Rough figures, taken from calculations and perturbed at random.

Within the approximate r2SCAN approximation, the lowest calculated energy vs. the NN pair (charge -2, separation 3.43 Å) for the (Zn_{Al} + N_{O}) complex in sapphire (alumina) takes the value about -0.39 eV.
For v_{Rh}-mediated Mn_{Rh} diffusion in fcc rhodium (Fm-3m), approximate r2SCAN gives the binding energy between a solute atom and a vacancy (positive if favourable) as about 0.14 eV.
As for magnesium occupying Ge or Si lattice sites at the interface of germanium on (001)-oriented silicon (0.84×10¹⁴ per cm²), the dopant segregation energy (interface minus Ge bulk) with approximate r2SCAN comes out at about 0.07 eV.
The value we adopt for the approximate PBE0 pairing energy for (O_{N}-v_{N}) (q = +1) formed from O_{N} (q = +1) + v_{N} (q = 0) (positive = bound) of the (v_{N} + O_{N}) complex in h-boron nitride (remark: O_N–v_N(+1) has rearranged away from the named sites; O_N–v_N can rearrange into a lower defect) is 0.59 eV.
Result for Ru_{i} diffusion in wurtzite gallium nitride (P63mc, +2 charge state) (remark: At the highest saddle the closed shell isn't the lowest electronic state; If the spin changes on the way, to 2 unpaired electrons, the barrier in r2SCAN could be as low as 2.25 eV; If the spin changes on the way, to 2 unpaired electrons, the barrier in HSE06 could be as low as 2.46 eV), approximate r2SCAN level, migration barrier in the (0 0 1) plane: 2.88 eV.
Q: What is the approximate r2SCAN dopant energy at the interface relative to that in bulk GaAs for B incorporated on Al or Ga sites at the AlAs/GaAs(001) heterojunction interface (1.56×10¹⁴ per cm²)? A: about 0.02 eV.
Next is the (v_{O} + Hf_{In}) complex in IGZO (P2/m, an ordered alloy), where approximate HSE06 puts the pairing energy for neutral pair from neutral constituents (positive = bound) at -0.52 eV.
Next is a GaAsO4(0001)/NaNO3(0001) stack, where approximate r2SCAN+rVV10 puts the interfacial work of separation at about 0.92 J/m^2.
We report the approximate r2SCAN dopant energy at the interface relative to that in bulk GaN for Al0.25Ga0.75N on (0001) GaN with As substitution for N at the interface (2.85×10¹⁴ per cm²) as about -0.05 eV.
Approximate HSE06 + spin-orbit coupling | a Mg0.8125Zn0.1875S/GaP heterostructure grown on Al0.875Ga0.125P(110) | barrier height for holes going from Zn0.1875Mg0.8125S to GaP | -1.9 eV
For As migration by the interstitial mechanism in InGaZnO4 (P2/m, ordered crystalline, charge +3), the upper bound to the energy barrier for 2D migration in the (0 0 1) plane expected from approximate r2SCAN is 1.58 eV.
Our approximate r2SCAN+rVV10 with HSE06 band edges estimate of the n-SBH for YB12(100)/Ca3WO6(010) (remark: this method failed a lab check: a barrier's change between two metals on one substrate) is 0.85 eV.
Approximate HSE06 | the (O_{As} + Mg_{Ga}) complex in zinc-blende gallium arsenide (F-43m) | Ec − ε(0/-) | about 0.1 eV
Note on La10Si8O3(10-10)/SnNb2O6(100) (remark: this method failed a lab check: a barrier's change between two metals on one substrate): p-SBH with approximate r2SCAN+rVV10 with HSE06 band edges is 1.98 eV.
System: a solid solution of magnesium in silver at a temperature of 750 K; functional: approximate r2SCAN; ΔG_seg at grain boundaries: -0.10 eV.
For the Mo Σ3(111) grain boundary with O substituted at the loose site (2× supercell), the average segregation energy per defect at the approximate r2SCAN (Ansatz, on a learned potential's structure, coarse mesh) level of theory is -2.27 eV.
This section concerns Sn in place of Ge or Si at the interface of Si0.5Ge0.5 on Si(001) (1.69×10¹⁴ per cm²) (remark: the alloy is an ordered stand-in), whose dopant segregation energy (interface minus Si bulk) in approximate HSE06 is -0.07 eV.
